Co14Cu7PtRhSn16 (P4/nmm) by ML-r2SCAN meta-GGA => K 122 GPa
Zr2Au (Pnma) by ML-r2SCAN meta-GGA => K 122 GPa
CaYPdGa (Amm2) by ML-r2SCAN meta-GGA => K 59 GPa
Ga3Ru5 (P6_3/mcm) by ML-r2SCAN meta-GGA => K 232 GPa
C2Mn3RuSe6Zn2 (P3m1) by ML-r2SCAN meta-GGA => K 66 GPa
W2Ni2GeIr (Pmc21) by ML-r2SCAN meta-GGA => K 279 GPa
AlGa4MgSc2 (R3m) by ML-r2SCAN meta-GGA => K 78 GPa
Al5As6Y (C2/m) by ML-r2SCAN+rVV10 => K 75 GPa